Within ML-DFT (r2SCAN), La5Si3H (No. 193) is found to have an average volume per atom of 27 Å³ per atom.